Machine-learning estimates, not calculations

With ML-predicted DFT-r2SCAN, we obtain for Bi diffusing interstitially in hafnium silicate (HfSiO₄) (I4₁/amd, tetragonal) (zircon-type, +5 charge state) a migration barrier of 1.98 eV. Calculations on Sb diffusing interstitially in germanium (Ge) (Fd-3m, cubic) (diamond-cubic, +1 charge state) with ML-predicted DFT-HSE06 yield a migration barrier of 0.9 eV. With ML-estimated DFT-r2SCAN, we obtain for Ga migration by the vacancy mechanism in Al (Fm-3m) (fcc, on Al's site, paired with a vacancy of Al) a migration barrier of 0.85 eV. With surrogate DFT-r2SCAN, we obtain for vanadium diffusing interstitially in germania (GeO₂) (P3₁21, trigonal) (α-quartz, +5 charge state) a migration barrier of 1.2 eV. With ML-predicted DFT-r2SCAN, we obtain for Cr diffusing interstitially in titanium dioxide (TiO₂) (P4₂/mnm, tetragonal) (rutile, +6 charge state) a migration barrier of 0.89 eV. With ML-DFT-HSE06, we obtain for Hf migration by the interstitial mechanism in ZrO2 (P21/c) (monoclinic, charge +3) a migration barrier of 2.35 eV. Calculations on Zr diffusing interstitially in boron arsenide (BAs) (F-43m, cubic) (zinc-blende, +2 charge state) with surrogate DFT-r2SCAN yield a migration barrier of 2.47 eV. With surrogate DFT-r2SCAN, we obtain for migration of the Se_{O}–V_{O} pair in magnesium oxide (MgO) (Fm-3m, cubic) (rock-salt, +2 charge state) a migration barrier of 2.89 eV. Calculations on Nb migration by the vacancy mechanism in Al2O3 (R-3c) (corundum, on Al's site, paired with a vacancy of Al, charge -1) with ML-predicted DFT-r2SCAN yield a migration barrier of 2.72 eV. With surrogate DFT-HSE06, we obtain for Re diffusing interstitially in gallium arsenide (GaAs) (F-43m, cubic) (zinc-blende, +3 charge state) a migration barrier of 1.56 eV. With ML-predicted DFT-r2SCAN, we obtain for Nb migration by the interstitial mechanism in SrTiO3 (I4/mcm) (tetragonal, charge +5) a migration barrier of 2.63 eV. Calculations on Ca diffusing interstitially in scandia (Sc₂O₃) (Ia-3, cubic) (bixbyite, +2 charge state) with ML-DFT-r2SCAN yield a migration barrier of 1.83 eV. Calculations on Ge diffusing interstitially in yttrium fluoride (YF₃) (Pnma, orthorhombic) (orthorhombic, neutral) with ML-estimated DFT-r2SCAN yield a migration barrier of 0.62 eV. With ML-DFT-r2SCAN, we obtain for migration of the Ag_{Ni}–V_{Ni} pair in nickel disilicide (NiSi₂) (Fm-3m, cubic) (fluorite-type) a migration barrier of 3.35 eV. Calculations on migration of the Zn_{N}–V_{N} pair in tantalum nitride (TaN) (P-6m2, hexagonal) (WC-type) with ML-predicted DFT-r2SCAN yield a migration barrier of 4.28 eV. Calculations on migration of the Cl_{O}–V_{O} pair in yttria (Y₂O₃) (Ia-3, cubic) (bixbyite, -1 charge state) with ML-DFT-r2SCAN yield a migration barrier of 2.79 eV. With ML-DFT-HSE06, we obtain for Hf migration by the interstitial mechanism in Si3N4 (P63/m) (β-phase, charge 0) a migration barrier of 0.69 eV. With surrogate DFT-r2SCAN, we obtain for vanadium diffusing interstitially in copper(I) oxide (Cu₂O) (Pn-3m, cubic) (cuprite, +2 charge state) a migration barrier of 0.86 eV. With estimated DFT-r2SCAN, we obtain for Nb diffusing interstitially in YAG (Y₃Al₅O₁₂) (Ia-3d, cubic) (garnet, +3 charge state) a migration barrier of 1.32 eV. Calculations on N diffusing interstitially in gallium phosphide (GaP) (F-43m, cubic) (zinc-blende, neutral) with ML-DFT-HSE06 yield a migration barrier of 1.34 eV. Calculations on Hf migration by the interstitial mechanism in ZnSe (F-43m) (zinc-blende, charge +4) with ML-predicted DFT-r2SCAN yield a migration barrier of 1.71 eV. Calculations on H migration by the interstitial mechanism in LaAlO3 (R-3c) (rhombohedral, charge -1) with ML-predicted DFT-r2SCAN yield a migration barrier of 1.04 eV. Calculations on F diffusing interstitially in platinum (Pt) (Fm-3m, cubic) (fcc) with estimated DFT-r2SCAN yield a migration barrier of 1.08 eV. Calculations on migration of the Hf_{Si}–V_{Si} pair in silicon carbide (SiC) (F-43m, cubic) (3C, +2 charge state) with ML-estimated DFT-r2SCAN yield a migration barrier of 5.88 eV.